Rough figures, taken from calculations and perturbed at random

Within approximate DFT-r2SCAN, diffusion of interstitial manganese in α-quartz germanium dioxide (space group P3_121, No. 152) (+2 charge state, unpaired electrons: 5) is found to have a migration barrier (along [0 0 1]) of 0.22 eV. Within approximate DFT-r2SCAN, Mn migration by the interstitial mechanism in BN (space group F-43m) (zinc-blende, charge 0, unpaired electrons: 1) (remark: If the spin changes on the way, to 3 unpaired electrons, the barrier in r2SCAN could be as low as 1.60 eV; If the spin changes on the way, to 3 unpaired electrons, the barrier in HSE06 could be as low as 1.38 eV) is found to have a migration barrier (in all three dimensions) of 2.04 eV. Within approximate DFT-r2SCAN, N migration by the interstitial mechanism in HfO2 (space group P21/c) (monoclinic, charge -3) (remark: The r2SCAN search in 96 sites also met a path whose top is at only about 1.3 eV) is found to have a migration barrier (within the (1 0 0) plane) of 2.63 eV. Within approximate DFT-r2SCAN, diffusion of interstitial phosphorus in zircon-type hafnium silicate (space group I4_1/amd, No. 141) (+5 charge state) (remark: r2SCAN's barrier changed by -0.31 eV from the smaller supercell to the larger, so it may not be converged in the cell's size; In r2SCAN a form with the displaced host atom further from the guest, or the host further rearranged, lies up to 0.6 eV below the lowest compact form) is found to have a migration barrier (along [0 0 1]) of 1.16 eV. Migration of the Zr_Al–V_Al pair in θ-alumina (space group C2/m, No. 12) (-2 charge state) was studied in approximate DFT-r2SCAN, where its migration barrier (along [0 1 0]) equals 3.09 eV. Within approximate DFT-r2SCAN, diffusion of interstitial hydrogen in bulk 2H-tungsten disulfide (space group P6_3/mmc, No. 194) (+1 charge state) is found to have a migration barrier (within the (0 0 1) plane) of 0.22 eV.